These notes report only estimates from a machine-learned model of what the named methods would give, not calculations or measurements. Some random noise has been added.

For interstitial Ni held at a vacancy with two Se on neighbouring lattice sites in silicon, the interstitial detachment energy (cost of moving the added interstitial far from the cluster, all species neutral) at the ML-predicted HSE06 level of theory is about 2.18 eV.
Result for an interstitial Ni atom at the boundary between Si(001) and a film of amorphous Si0.7Ge0.3O2 (remark: an idealized interface; a learned potential made the glass), ML-predicted r2SCAN level, bulk-to-interface segregation energy: -0.31 eV.
Our ML-predicted r2SCAN+rVV10 estimate of the separation energy per unit area (after relaxation, impurity kept on the side that minimizes the energy) for the W(110)/TaN(110) (rock salt structure) stack with 2.4e14 atoms/cm² of S between the layers (remark: this method has passed no lab check, and failed one on pairs that react) is about 2.7 J/m2.
For the N interstitial sitting between the Hf5Si3 (Mn5Si3 type) film and the Ge(110) surface (remark: an idealized interface), ML-predicted r2SCAN gives the segregation energy (final minus initial energy as the dopant leaves the semiconductor interior for the best interface site) as -3.0 eV.
According to ML-predicted r2SCAN, the bulk-to-interface segregation energy for an interstitial N atom located at the Si(110)/V3Ge boundary (remark: an idealized interface) equals -1.2 eV.
Method: ML-predicted HSE06; property: binding energy (energy released when two neutral defects form a neutral pair); structure: the C interstitial in the first coordination shell of B at a site normally held by Ge in SiGe, ordered as zinc blende (the real alloy is random); value: 1.7 eV.
The neutral-pair binding energy for As at a site normally held by C adjacent to a vacant C site in SiC (F-43m), according to ML-predicted HSE06, is 1.9 eV.
For a layer of Cu(001) on a substrate of N-ended TaN(0001) (tungsten carbide structure) with 7.7e14 atoms/cm² of Cl sandwiched between them (remark: not checked against measurements), ML-predicted r2SCAN gives the relaxed film-substrate work of separation as 0.1 J/m².
For an overlayer of Ir(111) on YF3(111) (β-YF3 structure) with 5.0 B atoms per square nanometre at the buried interface (remark: not checked against measurements), we find the ML-predicted r2SCAN relaxed separation energy per unit area to be 0.59 J/m2.
Here the pair binding energy (neutral charge states, negative if unbound) for a vacancy left by a missing O atom in the first coordination shell of B on the Zr sublattice in zircon, ZrSiO4 is given by ML-predicted HSE06 as 3.34 eV.
Density functional theory with ML-predicted r2SCAN puts the work of separation (relaxed, with the impurity staying on whichever surface gives the lower energy) for an overlayer of Pb(111) on B-ended aluminium diboride-type TaB2(0001) with B at 6.7 atoms per nm² at the buried interface (remark: not checked against measurements) at about 0.65 J/m2.
The ML-predicted r2SCAN prediction for the work of separation (relaxed, with the impurity staying on whichever surface gives the lower energy) of the Au(111)/CuAl2-type Ta2Si(112) interface with Cl at a coverage of 0.25 ML (remark: not checked against measurements) is about 0.31 J/m2.
